Task: estimate the ML-r2SCAN+rVV10 with HSE06 band edges result for the Sn_In defect in tetragonal silver magnesium indium telluride (AgMg2InTe4) (space group I-42m) (remark: further charges may be stable).
Answer: transition level above valence band (0/-1) 1.63 eV

Q: What does ML-r2SCAN with HSE06 band edges give for the Bi_In defect in cubic bismuth indium oxide (Bi3InO6) (space group Ia-3) (remark: further charges may be stable)?
A: The transition level above valence band (0/-1) is 2.71 eV.

Task: estimate the ML-r2SCAN with HSE06 band edges result for Ca vacancy in CaGaAlSe4 (space group Ama2) (remark: further charges may be stable).
Answer: transition level above valence band (0/-1) 0.75 eV

Q: What does ML-r2SCAN+rVV10 with HSE06 band edges give for the V_As defect in tetragonal KBa4As3O (space group I4/mcm) (remark: further charges may be stable)?
A: The transition level above valence band (0/-1) is 1.65 eV.

Task: estimate the ML-HSE result for the N_S defect in orthorhombic calcium thiogallate (space group Fddd) (remark: further charges may be stable).
Answer: transition level above valence band (0/-1) 0.93 eV

Q: What does ML-HSE give for the As_Se defect in monoclinic manganese phosphorus triselenide (space group C2/m) (remark: further charges may be stable)?
A: The transition level above valence band (0/-1) is 0.98 eV.

Task: estimate the ML-HSE result for the In_Sn defect in rhombohedral tin(II) telluride (space group R3m) (remark: further charges may be stable).
Answer: transition level above valence band (0/-1) 0.00 eV

Task: estimate the ML-HSE result for the O_F defect in tetragonal magnesium fluoride (space group P4_2/mnm) (remark: further charges may be stable).
Answer: transition level above valence band (0/-1) 5.15 eV

Q: What does ML-DD-RSH-CAM give for vanadium incorporated on the tin sublattice in monoclinic Ag2CdSnSe3S (space group Cm) (remark: further charges may be stable)?
A: The transition level above valence band (0/-1) is 0.53 eV.

Q: What does ML-r2SCAN with HSE06 band edges give for Al on Cu's site in CuMoO4 (space group Cmmm) (remark: further charges may be stable)?
A: The transition level above valence band (0/-1) is 2.09 eV.

Task: estimate the ML-r2SCAN with HSE06 band edges result for K on Ba's site in Ba2Mg(BO3)2 (space group R-3m) (remark: further charges may be stable).
Answer: transition level above valence band (0/-1) 0.92 eV

Task: estimate the ML-r2SCAN with HSE06 band edges result for the B_O defect in monoclinic SrZr(PO4)2 (space group C2/m) (remark: further charges may be stable).
Answer: transition level above valence band (0/-1) 3.83 eV

Task: estimate the ML-r2SCAN with HSE06 band edges result for the Li_Mg defect in monoclinic ordered Zn0.5Mg0.5GeO3 (space group C2/c) (remark: further charges may be stable).
Answer: transition level above valence band (0/-1) 1.28 eV

Q: What does ML-r2SCAN with HSE06 band edges give for the Tm_i defect in orthorhombic thulium aluminum oxide (Tm3AlO6) (space group Cmc2_1) (remark: further charges may be stable; 4f levels left out)?
A: The transition level above valence band (0/-1) is 5.67 eV.

Q: What does ML-DD-RSH-CAM give for N vacancy in NaMnB28N2 (space group Imma) (remark: further charges may be stable)?
A: The transition level above valence band (0/-1) is 2.04 eV.

Task: estimate the ML-r2SCAN+rVV10 with HSE06 band edges result for the O_S defect in tetragonal LiIn2AsS2 (space group I-4m2) (remark: further charges may be stable).
Answer: transition level above valence band (0/-1) 1.70 eV

Q: What does ML-r2SCAN+rVV10 with HSE06 band edges give for the Mn_Te defect in orthorhombic magnesium manganese telluride (MgMnTe2) (space group Pmn2_1) (remark: further charges may be stable)?
A: The transition level above valence band (0/-1) is 1.85 eV.

Q: What does ML-DD-RSH-CAM give for a vanadium-on-lutetium antisite defect in tetragonal lutetium orthovanadate (space group I4_1/amd) (remark: further charges may be stable)?
A: The transition level above valence band (0/-1) is 4.44 eV.

Q: What does ML-r2SCAN with HSE06 band edges give for the Ti_Si defect in tetragonal SrMg3SiN4 (space group I4_1/a) (remark: further charges may be stable)?
A: The transition level above valence band (0/-1) is 3.62 eV.

Task: estimate the ML-r2SCAN with HSE06 band edges result for N on O's site in KCu(CO3)(OH) (space group Pmn21) (remark: further charges may be stable).
Answer: transition level above valence band (0/-1) 2.41 eV

Task: estimate the ML-HSE result for the Li_Zn defect in rhombohedral zinc carbonate (space group R-3c) (remark: further charges may be stable).
Answer: transition level above valence band (0/-1) 0.35 eV

Task: estimate the ML-HSE result for the P_S defect in rhombohedral InGeS (space group R-3m) (remark: further charges may be stable).
Answer: transition level above valence band (0/-1) 0.06 eV

Q: What does ML-r2SCAN with HSE06 band edges give for the F_O defect in orthorhombic pentalithium aluminate (space group Pbca) (remark: further charges may be stable)?
A: The transition level above valence band (0/-1) is 5.92 eV.

Task: estimate the ML-DD-RSH-CAM result for H vacancy in Rb2ZrH6 (space group Ama2) (remark: further charges may be stable).
Answer: transition level above valence band (0/-1) 4.92 eV